Mg₀.₂₉Be₀.₇₁Se is described by an ML-estimated enthalpy of formation of -1.1 eV atom⁻¹.

NbB₂Rh₂ is described by an ML-estimated Debye temperature of 340 kelvins.

KTe2Cl3O7 is described by an ML-estimated fundamental gap of 4.1 eV.

Zr₂Ni₄Te₂Hg₂O₁₅ is described by an ML-estimated modulus of compression of 245 GPa.